Surrogate-model predictions

- AlTi4N3(0001) on Tc(10-11): surrogate r2SCAN+rVV10 work of interfacial separation 5.81 J m-2
- HoTl(110) on LiBr(100): surrogate r2SCAN+rVV10 (remark: this method failed a lab check: work of separation) work of interfacial separation 0.41 J m-2
- Sc(0001) bonded to scheelite-type CaWO4(001): surrogate r2SCAN+rVV10 (remark: this method failed a lab check: a work of adhesion's change between two substrates) work of separation (WoS) 2.02 J m-2
- CoGa(110) on Zr(0001): surrogate r2SCAN+rVV10 work of interfacial separation 4.01 J m-2
- PtSn2(111) on CaGa2As2(10-14): surrogate r2SCAN+rVV10 (remark: this method failed a lab check: work of separation) work of interfacial separation 0.89 J m-2
- Pa(101) on InSe(0001) [P6_3/mmc]: surrogate r2SCAN+rVV10 (remark: this method failed a lab check: work of separation) work of interfacial separation 2.16 J m-2
- cubic CsPbBr3(110) on As2Se3(010): surrogate r2SCAN+rVV10 work of interfacial separation 0.25 J m-2
- Fm-3m Au(111) on Cmcm SrSn(010): surrogate r2SCAN+rVV10 work of interfacial separation 1.56 J m-2